{"compound": "trigonal RbCsPtC₂", "space_group": "P3m1, #156", "method": "ML-HSE06 hybrid DFT", "predicted band-gap energy [eV]": 1.71}
{"compound": "monoclinic SnAu₂As₃", "space_group": "C2/m, #12", "method": "ML-G0W0 with spin-orbit coupling", "predicted band-gap energy [eV]": 0.38}
{"compound": "Np3Sn3Te2AuS15", "space_group": "Pn-3m", "method": "ML-HSE06 hybrid DFT", "predicted band-gap energy [eV]": 0.88}
{"compound": "K6TaNb5O18", "space_group": "Pmm2", "method": "ML-DD-r2SCANH with spin-orbit coupling", "predicted band-gap energy [eV]": 3.78}
{"compound": "Sr3Ge2Mo4O16", "space_group": "P-1", "method": "ML-HSE06 hybrid DFT", "predicted band-gap energy [eV]": 1.38}
{"compound": "tetragonal AgF₂ (silver(II) fluoride)", "space_group": "P4₁2₁2, #92", "method": "ML-HSE06 hybrid DFT", "predicted band-gap energy [eV]": 2.58}
{"compound": "monoclinic Tl₄In₈GeSi₂Te₁₉", "space_group": "C2, #5", "method": "ML-HSE06 hybrid DFT", "predicted band-gap energy [eV]": 1.54}
{"compound": "trigonal ZnHgNiF₆", "space_group": "P31c, #159", "method": "ML-HSE06 hybrid DFT", "predicted band-gap energy [eV]": 3.49}
{"compound": "tetragonal Cu₁₆CdBe₇SnGe₇Te₃₂", "space_group": "P-42m, #111", "method": "ML-HSEsol", "predicted band-gap energy [eV]": 0.37}
{"compound": "monoclinic Pd₈Pt₂Te", "space_group": "C2/m, #12", "method": "ML-HSE06 hybrid DFT", "predicted band-gap energy [eV]": 0.00}
{"compound": "trigonal Sr₃ZnTa₂O₉ (strontium zinc tantalate)", "space_group": "P-3m1, #164", "method": "ML-HSE06 hybrid DFT", "predicted band-gap energy [eV]": 4.99}
{"compound": "tetragonal CaIr₂GeSn", "space_group": "I4mm, #107", "method": "ML-HSE06 hybrid DFT", "predicted band-gap energy [eV]": 0.00}
{"compound": "Sr15Pt6Rh4W5O45", "space_group": "P-3m1", "method": "ML-HSE06 hybrid DFT", "predicted band-gap energy [eV]": 1.23}
{"compound": "B8H2ClIN2S2Se2", "space_group": "Pc", "method": "ML-HSE06 hybrid DFT", "predicted band-gap energy [eV]": 2.92}
{"compound": "Ca3Pd3(PO4)4", "space_group": "Imma", "method": "ML-HSE06 hybrid DFT", "predicted band-gap energy [eV]": 2.11}
{"compound": "I16O33", "space_group": "P1", "method": "ML-HSE06 hybrid DFT", "predicted band-gap energy [eV]": 2.84}
{"compound": "monoclinic Mg₂As₂S₇", "space_group": "C2/c, #15", "method": "an ML model of an optimally tuned hybrid with spin-orbit coupling", "predicted band-gap energy [eV]": 3.65}
{"compound": "Na3Cu2Te15S2", "space_group": "Fmmm", "method": "ML-HSE06 hybrid DFT", "predicted band-gap energy [eV]": 0.00}
{"compound": "monoclinic ordered SrSn₀.₅Ge₀.₅Se₂", "space_group": "P2/m, #10", "method": "ML-DD-r2SCANH with spin-orbit coupling", "predicted band-gap energy [eV]": 1.68}
{"compound": "triclinic Hf₇SnO₁₆", "space_group": "P1, #1", "method": "ML-DD-RSH-CAM with spin-orbit coupling", "predicted band-gap energy [eV]": 6.47}
{"compound": "rhombohedral Ba₂ZnB₃C₃O₉N₃", "space_group": "R3, #146", "method": "ML-HSE06 hybrid DFT", "predicted band-gap energy [eV]": 5.92}
{"compound": "orthorhombic ordered Rb₃LiCu₂Te₁.₅S₁.₅", "space_group": "Amm2, #38", "method": "ML-HSE06 hybrid DFT", "predicted band-gap energy [eV]": 2.44}
{"compound": "monoclinic Ba₂SnP₂", "space_group": "P2₁/c, #14", "method": "ML-HSE06 hybrid DFT", "predicted band-gap energy [eV]": 0.95}
{"compound": "Ca2PdS3", "space_group": "Immm", "method": "ML-HSE06 hybrid DFT", "predicted band-gap energy [eV]": 0.80}